Estimates for ideal, clean interfaces

compound & method & remark & result \\
\hline
FeB-type ZrGe(010) on tetragonal HfO$_2$(001) & ML-predicted r2SCAN+rVV10 & this method failed a lab check: work of separation & work per unit area to separate the interface into two free surfaces 1.8 J/m² \\
C2/m Pt3Si(11-1) on P4mm PbTiO3(100) & ML-predicted r2SCAN+rVV10 & this method failed a lab check: work of separation & work per unit area to separate the interface into two free surfaces 1.4 J/m² \\
Zr(0001) deposited on M′-fergusonite-structured YTaO$_4$($\bar{1}$11) & ML-predicted r2SCAN+rVV10 & this method failed a lab check: a work of adhesion's change between two substrates & reversible work per unit area to separate the interface into two free surfaces 2 J/m² \\
tetragonal AgGaS$_2$(101) on pyrite-type PtAs$_2$(110) & ML-predicted r2SCAN+rVV10 & - & work per unit area to separate the interface into two free surfaces 1 J/m² \\
tetragonal VNi$_3$(101) on cubic TaN(100) & ML-predicted r2SCAN+rVV10 & - & work per unit area to separate the interface into two free surfaces 4.2 J/m² \\
C2/m BaBiO3(001) on P42/nmc ZrO2(101) & ML-predicted r2SCAN+rVV10 & - & work per unit area to separate the interface into two free surfaces 0.9 J/m² \\
Fm-3m Pt(110) on R-3c LaAlO3(11-20) & ML-predicted r2SCAN+rVV10 & this method failed a lab check: work of separation & work per unit area to separate the interface into two free surfaces 1.8 J/m² \\
rhombohedral Ba$_3$Nb$_2$O$_8$(0001) on cuprite Cu$_2$O(111) & ML-predicted r2SCAN+rVV10 & - & work per unit area to separate the interface into two free surfaces 0.6 J/m² \\
hexagonal YCuO$_2$(11$\bar{2}$0) on cubic ZnGa$_2$O$_4$(100) & ML-predicted r2SCAN+rVV10 & - & work per unit area to separate the interface into two free surfaces 1.9 J/m² \\
TaN(10$\bar{1}$1) (P$\bar{6}$m2) on rhombohedral RbSmSe$_2$(0001) & ML-predicted r2SCAN+rVV10 & this method failed a lab check: work of separation & work per unit area to separate the interface into two free surfaces 0.4 J/m² \\
Pmmn RuB2(001) on P4/mmm PdHg(110) & ML-predicted r2SCAN+rVV10 & - & work per unit area to separate the interface into two free surfaces 2.8 J/m² \\
hexagonal TiB$_2$(10$\bar{1}$2) on cubic PbSe(100) & ML-predicted r2SCAN+rVV10 & this method failed a lab check: work of separation & work per unit area to separate the interface into two free surfaces 2.3 J/m² \\
tetragonal Ni$_2$B(101) on tetragonal CsAgO(100) & ML-predicted r2SCAN+rVV10 & this method failed a lab check: work of separation & work per unit area to separate the interface into two free surfaces 0.9 J/m² \\
tetragonal Nb$_3$B$_2$(100) on rhombohedral Y$_6$WO$_{12}$(01$\bar{1}$2) & ML-predicted r2SCAN+rVV10 & this method failed a lab check: work of separation & work per unit area to separate the interface into two free surfaces 2.5 J/m² \\
Fm-3m ScSb(100) on C2/m BiSe2(100) & ML-predicted r2SCAN+rVV10 & this method failed a lab check: work of separation & work per unit area to separate the interface into two free surfaces 0.9 J/m² \\
tetragonal Ba$_2$ZrO$_4$(001) on tetragonal PrOBr(001) & ML-predicted r2SCAN+rVV10 & - & work per unit area to separate the interface into two free surfaces 0.3 J/m² \\
I41md TaAs(001) on Pm-3m TiRu(100) & ML-predicted r2SCAN+rVV10 & - & work per unit area to separate the interface into two free surfaces 5 J/m² \\
Zr(0001) on ZnO(11−20) (wurtzite structure) & ML-predicted r2SCAN+rVV10 & this method failed a lab check: a work of adhesion's change between two substrates & reversible work per unit area to separate the interface into two free surfaces 3.8 J/m² \\
tetragonal TaMoN(001) on orthorhombic Ir$_3$Si$_4$(100) & ML-predicted r2SCAN+rVV10 & - & work per unit area to separate the interface into two free surfaces 2.1 J/m² \\
α-W(110) on orthorhombic Pd$_3$S(001) & ML-predicted r2SCAN+rVV10 & - & work per unit area to separate the interface into two free surfaces 3.6 J/m² \\
Cu(001) deposited on C49-structured ZrSi$_2$(001) & ML-predicted r2SCAN+rVV10 & this method has passed no lab check, and failed one on pairs that react & reversible work per unit area to separate the interface into two free surfaces 3 J/m² \\
hexagonal Pt$_2$B(0001) on hexagonal MoN(11$\bar{2}$0) & ML-predicted r2SCAN+rVV10 & - & work per unit area to separate the interface into two free surfaces 3 J/m² \\
P4/mmm MnPt(001) on P42/n Zr3Ge(100) & ML-predicted r2SCAN+rVV10 & - & work per unit area to separate the interface into two free surfaces 3.7 J/m² \\
orthorhombic SrBi$_2$Ta$_2$O$_9$(110) on tetragonal GeO$_2$(110) & ML-predicted r2SCAN+rVV10 & - & work per unit area to separate the interface into two free surfaces 1.2 J/m² \\
orthorhombic Zr$_3$AlN(010) on rhombohedral Ti$_8$C$_5$(01$\bar{1}$2) & ML-predicted r2SCAN+rVV10 & - & work per unit area to separate the interface into two free surfaces 3.1 J/m² \\
orthorhombic CaBr$_2$(010) on monoclinic HgCdO$_2$(100) & ML-predicted r2SCAN+rVV10 & - & work per unit area to separate the interface into two free surfaces 0.9 J/m² \\
hexagonal FeSn(10$\bar{1}$0) on γ′-Cu$_3$Al(100) & ML-predicted r2SCAN+rVV10 & - & work per unit area to separate the interface into two free surfaces 2.4 J/m² \\
α2-Ti$_3$Al(0001) on orthorhombic Ca$_2$Ge(100) & ML-predicted r2SCAN+rVV10 & this method failed a lab check: work of separation & work per unit area to separate the interface into two free surfaces 1.6 J/m² \\
Cr(110) deposited on FeB-structured HfSi(111) & ML-predicted r2SCAN+rVV10 & this method has passed no lab check, and failed one on pairs that react & reversible work per unit area to separate the interface into two free surfaces 3.6 J/m² \\
Fm-3m Pt(110) on Pm-3m Ni3Si(110) & ML-predicted r2SCAN+rVV10 & - & work per unit area to separate the interface into two free surfaces 5 J/m² \\
body-centered tetragonal In(101) on tetragonal Cu$_2$CdGeSe$_4$(001) & ML-predicted r2SCAN+rVV10 & this method failed a lab check: work of separation & work per unit area to separate the interface into two free surfaces 0.6 J/m² \\
2H-AgAlO$_2$(11$\bar{2}$0) on orthorhombic BiVO$_4$(001) & ML-predicted r2SCAN+rVV10 & - & work per unit area to separate the interface into two free surfaces 1.4 J/m² \\